Machine-learning estimates, not calculations

polar orthorhombic HfO2, Re_Hf-Ta_Hf pair
functional: surrogate HSE06
Fermi-level-dependent binding energy at the host's own trapped hole's level: -0.24 eV

zinc-blende CdTe, nearest-neighbor pair of fluorine on the tellurium site and fluorine in place of one tellurium atom
functional: surrogate HSE06
binding energy at E_F = mid-gap: 0.23 eV

2H-WS2 (P63/mmc), nearest-neighbor pair of Sr on the W site and Lu in place of one W atom
functional: estimated HSE06
binding energy with pair and constituents neutral: 0.93 eV

α-Al2O3, Nb_Al substitutional defect immediately neighbouring the Al-on-O substitution
functional: surrogate HSE06
binding energy (positive if they attract) (Al_O(+1) + Nb_Al(+1) → Al_O–Nb_Al(+2)): 1.63 eV

In0.5Ga0.5As, with In and Ga in alternate (001) planes (the real alloy is mostly random), nearest-neighbour pair of Cu substituting for In and Te at a site normally held by As
functional: estimated HSE06
binding energy (positive if they attract) (between neutral defects): 1.14 eV

MgO, interstitial vanadium adjacent to an Ag-on-Mg substitution
functional: ML-estimated HSE
binding energy (positive if bound) for neutral defects: 4.2 eV

hexagonal La2O3, nearest-neighbor pair of a sodium atom at an interstitial site and a copper atom at an interstitial site
functional: ML-predicted HSE06
binding energy of the -1 complex: 0.31 eV

monoclinic ZrO2, Ta on the Zr site next to an extra, interstitial Cl atom
functional: ML-HSE06
energy released by the reaction Ta_Zr(+1) + Cl_i(+2) → Ta_Zr–Cl_i(+3): -0.31 eV

α-Ge, nearest-neighbour configuration of Cu at an interstitial site and a single Sn atom replacing Ge
functional: ML-HSE06
fixed-charge binding energy for Sn_Ge(0) + Cu_i(+1) → Sn_Ge–Cu_i(+1): 0 eV

4H-SiC, complex of substitutional Bi on the C sublattice and a vacant C site
functional: ML-HSE06
binding energy (positive if they attract) (Bi_C(+1) + v_C(+2) → Bi_C–v_C(+3)): 0.91 eV

alpha-quartz SiO2 (P3221), complex of a Mg_Si substitution and niobium at a silicon site
functional: ML-HSE06
binding energy when E_F lies at the conduction band's bottom: -1.32 eV

zircon-type ZrSiO4, Ti_Si-V_O complex
functional: surrogate HSE06
binding energy (positive if they attract) (Ti_Si(-1) + v_O(-2) → Ti_Si–v_O(-3)): 0.56 eV

wurtzite GaN (P63mc), Se on N's site next to interstitial N
functional: ML-HSE06
complex binding energy, Se_N(+1) + N_i(+1) → Se_N–N_i(+2): -1.78 eV

rutile SnO2, N_i defect and an interstitial Ni atom on neighbouring sites
functional: estimated HSE06
binding energy of the +4 complex: -1.31 eV

wurtzite BeO (P63mc), nearest-neighbor pair of a beryllium vacancy and a Si_Be substitution
functional: surrogate HSE06
binding energy at E_F = the valence band's top: -0.86 eV

β-Si3N4, single O atom replacing N with a single Y atom replacing Si as its nearest neighbour
functional: surrogate HSE06
binding energy of the complex formed via O_N(-3) + Y_Si(-1) → O_N–Y_Si(-4): -0.59 eV

wurtzite AlN (P63mc), Ga occupying one Al site and Na substituting for Al side by side
functional: surrogate HSE06
binding energy evaluated at mid-gap: -0.05 eV

zinc-blende GaAs, Cl_As-H_i pair
functional: ML-estimated HSE06
complex binding energy for total charge +1: 1.6 eV

HfZrO4 (Pc), nearest-neighbor pair of Li at a Hf site and a K atom occupying a Zr site, an ordered alloy
functional: estimated HSE06
stabilization energy of the pair in K_Zr(-1) + Li_Hf(-1) → K_Zr–Li_Hf(-2): 1.87 eV

monoclinic Ga2O3, Cd-on-Ga substitution paired with a vacancy on the Ga sublattice at nearest-neighbour distance
functional: ML-predicted HSE06
binding energy (positive if they attract) (between neutral defects): 1.19 eV

diamond cubic Si (Fd-3m), F_Si-S_Si complex
functional: ML-estimated HSE06
fixed-charge binding energy (q = +1): 2.96 eV

rutile TiO2, first-neighbour pair formed by Sc on the Ti sublattice and C occupying one O site
functional: estimated HSE06
Fermi-level-dependent binding energy at the host's own trapped hole's level: 0.42 eV

SiGe, ordered as zinc blende (the real alloy is random), Lu_Si-S_Si complex
functional: ML-predicted HSE06
charge-conserving binding energy for Lu_Si(-1) + S_Si(+1) → Lu_Si–S_Si(0): 0.58 eV

bixbyite Sc2O3, Ta_Sc-V_Sc pair
functional: surrogate HSE06
complex binding energy for total charge -2: 1.14 eV